Approximate values from a learned model for real and hypothetical materials

With ML-r2SCAN+rVV10, we obtain for amorphous 33.1SiO2·30.9WO3·25.4TiO2·10.5P2O5 (remark: a learned potential made the glass) an E-modulus of 50.0 GPa.

With ML-HSE06, we obtain for Sr12AuW7O32 (P1) an estimated band gap of 1.41 eV.

With ML-HSE06, we obtain for ZnGa2SnP4 (I-42m) an estimated band gap of 1.96 eV.

With ML-r2SCAN, we obtain for HfMn2Zn3Ga6 (R3m) an estimated band gap of 0.00 eV.